| Compound | Symmetry | Functional | Result |
|---|---|---|---|
| Ca3SrNb2O9 | P63/mmc | ML-hybrid DFT (HSE06) | high-frequency relative permittivity 3.35 |
| LiGaF6 | R-3 | ML-r²SCAN and HSE06 | high-frequency relative permittivity 2.14 |
| La2GeMoO8 | I-4 | ML-DFT (r2SCAN) | high-frequency relative permittivity 4.28 |
| Sr2BiAlO6 | Fm-3m | ML-hybrid DFT (HSE06) | high-frequency relative permittivity 4.16 |
| Cs2Na12S7 | P-3 | ML-DFT (r2SCAN) | ε_elec from r2SCAN 3.44 |
| Na3ZnSi2BiS8 | P-1 | ML-DFT (r2SCAN) | ε_elec from r2SCAN 4.95 |
| ZnAgBiTe6S6 | I-42d | ML-DFT (r2SCAN) | ε_elec from r2SCAN 12.9 |
| Cs2AmCl6 | I4/mmm | ML-hybrid DFT (HSE06) | high-frequency relative permittivity 3.09 |
| Sn2GeO6 | Pnma | ML-DFT (r2SCAN) | high-frequency relative permittivity 4.14 |
| Tl7Sc9O24 | P-1 | ML-hybrid DFT (HSE06) | high-frequency relative permittivity 4.87 |
| CsTl2SeF | P21/m | ML-DFT (r2SCAN) | ε_elec from r2SCAN 5.98 |
| Na7TaO6 | R3 | ML-r²SCANh | high-frequency relative permittivity 2.75 |